Estimates for ideal, clean interfaces

PdHg (111) [P4/mmm] covered by MgCu2 (100) [Fd-3m]
functional: surrogate r2SCAN+rVV10
work of separation: 2.73 J m-2